Machine-learning estimates, not calculations

SiC (P63mc), interstitial arsenic diffusion, 4H, charge +1; estimated r2SCAN; migration barrier: 2.35 eV
SiGe (F-43m), interstitial B with charge 0, ordered zinc-blende; ML-predicted r2SCAN; migration barrier: 0.74 eV
θ-Al2O3, interstitially diffusing Ta with charge +5; ML-estimated r2SCAN; hopping barrier for long-range diffusion: 2.32 eV
ZrO2, Al atom at an interstitial site carrying total charge +1, tetragonal; estimated r2SCAN; rate-limiting migration barrier: 1.78 eV
GeO2 (P42/mnm), interstitial Pd atom, q = 0, rutile; ML-predicted r2SCAN; energy barrier for diffusion (excluding formation): 0.39 eV
ZnTe (F-43m), Mn migration by the interstitial mechanism, zinc-blende, charge +2; ML-predicted HSE06; hopping barrier for long-range diffusion: 0.71 eV
SnO (P4/nmm), +2 state of C substituting O and migrating via a O vacancy, tetragonal; ML-estimated r2SCAN; migration barrier: 1.35 eV